These notes report only estimates from a machine-learned model of what the named methods would give, not calculations or measurements. Some random noise has been added.

Modelling Cr on Si's site next to interstitial Mn in diamond cubic Si (Fd-3m) with ML-hybrid DFT (HSE06), one finds that the binding energy (positive if they attract) (between neutral defects) is 2.3 eV.
ML-hybrid DFT (HSE06) predicts the complex binding energy (neutral pair from neutral constituents, positive means attraction) for a substitutional vanadium atom next to a Fe interstitial defect in diamond-cubic germanium to be about 1.7 eV.
Here the complex binding energy for neutral defects (positive = bound) for Pd on Ge's site next to interstitial Sc in zinc-blende SiGe (F-43m, an ordered alloy) is given by ML-hybrid DFT (HSE06) as about 2.4 eV.
Based on ML-hybrid DFT (HSE06), the total complex binding energy (summed formation energies of the neutral constituents minus that of the neutral cluster) for the vacancy-dopant cluster As2GeV in diamond cubic Si (Fd-3m) is estimated at 3.87 eV.
Our ML-hybrid DFT (HSE06) estimate of the Eb for neutral pair from neutral constituents (energy cost of separating the pair) for Ni on Si's site next to Zn on Si's site in zinc-blende SiGe (F-43m, an ordered alloy) is 0.3 eV.
Modelling the Ga_Si–Zn_Si complex in zinc-blende SiGe (alloy in an ordered configuration) with ML-hybrid DFT (HSE06), one finds that the binding energy (positive if they attract) (between neutral defects) is 0.1 eV.
The vacancy-dopant cluster binding energy (amount by which the neutral cluster lies below all its isolated neutral parts) for the GaMgV cluster in diamond-cubic Ge (Fd-3m), according to ML-hybrid DFT (HSE06), is about 2.6 eV.
Applied to Nb at an interstitial site neighboring a Cu substitutional in diamond cubic silicon, ML-hybrid DFT (HSE06) gives the pair binding energy for neutral pair from neutral constituents (positive if bound) as 2.62 eV.
Within ML-hybrid DFT (HSE06), the sequential binding energy (energy with which the preformed neutral cluster holds one further neutral interstitial) for the boron interstitial attached to a dopant-vacancy complex of composition Ge2V in diamond cubic Si (Fd-3m) comes to 7.1 eV.
The complex binding energy (positive = bound) for neutral pair from neutral constituents obtained with ML-hybrid DFT (HSE06) for a substitutional cadmium impurity neighboring a substitutional cobalt impurity in diamond cubic Si (Fd-3m) is about 0.5 eV.
In this work, the Eb for neutral pair from neutral constituents (energy cost of separating the pair) for a Ni–Co defect pair (Ni_Ge–Co_i) in diamond-cubic germanium at the ML-hybrid DFT (HSE06) level is 1.5 eV.
